Within ML-r2SCAN with HSE06 band edges, Zr_i in Ba2HfZrN4 (P4mm) (remark: further charges may be stable) is found to have an ε(+1/0) − Ev of 2.17 eV.

Si0.25Ge0.75/GaAs0.625P0.375 on Al0.6875Ga0.3125P(001) was studied in ML-HSE06 + spin-orbit coupling (remark: this method failed a lab check), where its Ec(GaAs0.625P0.375) - Ec(Si0.25Ge0.75) equals 0.29 eV.

SrGdB3O7 (Cmme) was studied in ML-DFT-r2SCAN, where its hole mass equals 3.3 m₀.

Within ML-r2SCAN+rVV10 with HSE06 band edges, a film of MgBe2N2 (10-11) [P-3m1] on LaRhO3 (100) [Pnma] is found to have an Ev(MgBe2N2) - Ev(LaRhO3) of 0.43 eV.